Output of a DFT surrogate for known or invented materials (not first-principles results).

ML-r²SCAN+rVV10 with HSE06 band edges gives the MgO(100)/Ba2SnO4(001) interface a hole barrier from MgO into Ba2SnO4 of 0.1 eV.
ML-r²SCAN+rVV10 with HSE06 band edges predicts that the MgAl2O4(110)/SnTe(100) interface, fit 2 has a hole barrier from MgAl2O4 into SnTe of -4.3 eV.